Machine-learning estimates, not calculations

With estimated r2SCAN+rVV10, we obtain for the Rb$_2$TeCl$_6$(111)/Sb$_2$Te$_2$Se(0001) interface a work of separation of 0.2 J/m². With estimated r2SCAN+rVV10, we obtain for Fd-3m Bi2Ru2O7(100) on Pbca ZnAs(100) (remark: this method failed a lab check: work of separation) a work of separation of 1 J/m². With estimated r2SCAN+rVV10, we obtain for I4/mmm Mn2Au(110) on R-3m KLaO2(0001) (remark: this method failed a lab check: work of separation) a work of separation of 0.3 J/m². With estimated r2SCAN+rVV10, we obtain for the Ru(10-11)/TiTe$_2$(0001) interface a work of separation of 2 J/m².